Estimates for ideal, clean interfaces

K(110) on MgF2(110) (rutile structure) / ML-r2SCAN+rVV10 (remark: this method failed a lab check: a work of adhesion's change between two substrates) / interfacial cleavage energy: 0.43 J/m2
YCo5 (10-10) (P6/mmm) grown on MoC (10-10) (P-6m2) / ML-r2SCAN+rVV10 / work of separation (WoS): 4.46 J/m2
Nb4N5 (100) (I4/m) grown on Mo2B (101) (I4/mcm) / ML-r2SCAN+rVV10 / work of separation (WoS): 3.22 J/m2
W (110)/V2O5 (001) (shcherbinaite type) stack / ML-r2SCAN+rVV10 (remark: this method failed a lab check: a work of adhesion's change between two substrates) / interfacial cleavage energy: 2.24 J/m2
MgV2O6 (001) (C2/m) grown on AgCl (110) (Fm-3m) / ML-r2SCAN+rVV10 / work of separation (WoS): 0.44 J/m2
V3Ge (100) (Pm-3n) grown on ZrCoBi (110) (F-43m) / ML-r2SCAN+rVV10 (remark: this method failed a lab check: work of separation) / work of separation (WoS): 2.68 J/m2
InNbO4 (110) (P2/c) grown on RbYS2 (11-20) (R-3m) / ML-r2SCAN+rVV10 / work of separation (WoS): 1.12 J/m2
ZnGa2O4 (110) (Fd-3m) grown on ZnCr2O4 (110) (Fd-3m) / ML-r2SCAN+rVV10 / work of separation (WoS): 4.4 J/m2
Pm-3m YPt3(100) on Fm-3m Th(100) / ML-r2SCAN+rVV10 / work of separation (WoS): 4.64 J/m2
BaAg5 (10-10) (P6/mmm) grown on NbGa3 (101) (I4/mmm) / ML-r2SCAN+rVV10 / work of separation (WoS): 2.01 J/m2
VRh3 (100) (Pm-3m) grown on Ni (100) (Fm-3m) / ML-r2SCAN+rVV10 / work of separation (WoS): 5.16 J/m2
Zn (0001)/LaAlO3 (11−20) (rhombohedral perovskite type) stack / ML-r2SCAN+rVV10 (remark: this method failed a lab check: a work of adhesion's change between two substrates) / interfacial cleavage energy: 0.79 J/m2
Hf (0001) (P63/mmc) grown on Hf5Al3N (0001) (P63/mcm) / ML-r2SCAN+rVV10 / work of separation (WoS): 4.22 J/m2
Tm2O2S (0001) (P-3m1) grown on SnS2 (0001) (P-3m1) / ML-r2SCAN+rVV10 / work of separation (WoS): 0.48 J/m2
HoHg (111) (Pm-3m) grown on RuO2 (100) (P42/mnm) / ML-r2SCAN+rVV10 / work of separation (WoS): 4.95 J/m2
PrH2 (111) (Fm-3m) grown on Ru (10-10) (P63/mmc) / ML-r2SCAN+rVV10 / work of separation (WoS): 3.33 J/m2
HoTe (100) (Fm-3m) grown on Ca2PI (0001) (R-3m) / ML-r2SCAN+rVV10 (remark: this method failed a lab check: work of separation) / work of separation (WoS): 0.31 J/m2
Ru2Si (010) (Pnma) grown on Co2MnSn (110) (Fm-3m) / ML-r2SCAN+rVV10 / work of separation (WoS): 4.22 J/m2
YGe (010) (Cmcm) grown on Pb2OClF (111) (Cmme) / ML-r2SCAN+rVV10 (remark: this method failed a lab check: work of separation) / work of separation (WoS): 1.59 J/m2
PtGe (011) (Pnma) grown on PdSe (100) (P42/mbc) / ML-r2SCAN+rVV10 (remark: this method failed a lab check: work of separation) / work of separation (WoS): 1.6 J/m2
Fm-3m Pb(110) on I-42d CuBS2(101) / ML-r2SCAN+rVV10 (remark: this method failed a lab check: work of separation) / work of separation (WoS): 0.85 J/m2
TaGe2 (10-10) (P6222) grown on InGaP2 (112) (P-4m2) [zincblende (110)] / ML-r2SCAN+rVV10 (remark: this method failed a lab check: work of separation) / work of separation (WoS): 1.61 J/m2
Ni (100) (Fm-3m) grown on LuNiSb (100) (F-43m) / ML-r2SCAN+rVV10 (remark: this method failed a lab check: work of separation) / work of separation (WoS): 2.76 J/m2
I41/amd Mg2NF(001) on P42/mnm FeF2(001) / ML-r2SCAN+rVV10 / work of separation (WoS): 1.32 J/m2
P-6m2 MoC(11-20) on R-3c GaF3(0001) / ML-r2SCAN+rVV10 (remark: this method failed a lab check: work of separation) / work of separation (WoS): 2.27 J/m2
Cmcm HfSi2(001) on P4/mbm Mo3B2(100) / ML-r2SCAN+rVV10 / work of separation (WoS): 4.48 J/m2
HoTl (100) (Pm-3m) grown on B6O (01-12) (R-3m) / ML-r2SCAN+rVV10 (remark: this method failed a lab check: work of separation) / work of separation (WoS): 3.85 J/m2
Al (111)/Li3PO4 (110) (lithiophosphate type) stack / ML-r2SCAN+rVV10 (remark: this method failed a lab check: a work of adhesion's change between two substrates) / interfacial cleavage energy: 0.55 J/m2
Zr9S2 (001) (I41/amd) grown on TiC (100) (Fm-3m) / ML-r2SCAN+rVV10 / work of separation (WoS): 3.18 J/m2
R-3m SmSI(0001) on Fm-3m Rb2TeCl6(111) / ML-r2SCAN+rVV10 / work of separation (WoS): 0.17 J/m2
MgPd (110) (Pm-3m) grown on Bi (0001) (R-3m) / ML-r2SCAN+rVV10 / work of separation (WoS): 1.01 J/m2
Fd-3m HfMo2(100) on I4/mmm Hf3Te2(001) / ML-r2SCAN+rVV10 / work of separation (WoS): 1.96 J/m2